ML-r2SCAN+rVV10 gives monoclinic Sr4GeI4 [No. 12] an electron effective mass m* of 0.44 mₑ.
ML-r2SCAN+U gives K3CeF6 [Fm-3m] an electron effective mass m* of 0.60 mₑ.
ML-r2SCAN meta-GGA predicts that tetragonal BaSeO4 [No. 88] has an electron effective mass m* of 0.58 mₑ.
ML-r2SCAN+U predicts that CrCO3 [R-3] has an electron effective mass m* of 4.2 mₑ.
ML-r2SCAN meta-GGA predicts that Pb2Zn3(SeO3)4I2 [P2/c] has an electron effective mass m* of 1.37 mₑ.
ML-r2SCAN+rVV10 gives triclinic S16H13FZr2O2 [No. 2] an electron effective mass m* of 7.2 mₑ.
ML-r2SCAN meta-GGA predicts that double perovskite Sr2ScNbO6 [No. 14] has an electron effective mass m* of 0.83 mₑ.
ML-r2SCAN+rVV10 predicts that cubic Rb2LiAmCl6 [No. 225] has an electron effective mass m* of 7.5 mₑ.
ML-r2SCAN meta-GGA gives monoclinic Li6Pa2SO7 [No. 9] an electron effective mass m* of 18.9 mₑ.
ML-r2SCAN meta-GGA predicts that tetragonal Bi2Te3Mo3Rh2O18 [No. 115] has an electron effective mass m* of 2.33 mₑ.
ML-r2SCAN+rVV10 gives rhombohedral PbBi2Se2O2 [No. 166] an electron effective mass m* of 0.205 mₑ.
ML-r2SCAN meta-GGA predicts that orthorhombic BaCuH3 [No. 36] has an electron effective mass m* of 0.67 mₑ.
ML-r2SCAN meta-GGA gives monoclinic Bi2PdTiO6 [No. 5] an electron effective mass m* of 0.94 mₑ.
ML-r2SCAN meta-GGA predicts that triclinic ordered Ra7Nb4Mo0.5W0.5Se10S10 [No. 2] has an electron effective mass m* of 4.3 mₑ.
ML-r2SCAN+rVV10 gives triclinic Ba3P2S9 [No. 1] an electron effective mass m* of 1.31 mₑ.
ML-r2SCAN+U predicts that monoclinic ZnFeAlO4 [No. 14] has an electron effective mass m* of 16.1 mₑ.
ML-r2SCAN+rVV10 predicts that Rb2ZrBi2 [Aea2] has an electron effective mass m* of 1.24 mₑ.
ML-r2SCAN meta-GGA predicts that monoclinic Sr2Pa2O7 [No. 4] has an electron effective mass m* of 25.1 mₑ.
ML-r2SCAN+U predicts that monoclinic Cu3Al2CrO6 [No. 12] has an electron effective mass m* of 1.38 mₑ.
ML-r2SCAN+rVV10 gives monoclinic TlAcGeO4 [No. 6] an electron effective mass m* of 0.84 mₑ.
ML-r2SCAN+U predicts that tetragonal Ag2MnV2O7 [No. 113] has an electron effective mass m* of 5.5 mₑ.
ML-r2SCAN meta-GGA predicts that triclinic Ag2Mg6Cr2ON8 [No. 2] has an electron effective mass m* of 2.29 mₑ.
ML-r2SCAN meta-GGA predicts that Cu2Ag3P9Au [P2/m] has an electron effective mass m* of 0.40 mₑ.
ML-r2SCAN meta-GGA gives triclinic La6O8(O2) [No. 2] an electron effective mass m* of 2.8 mₑ.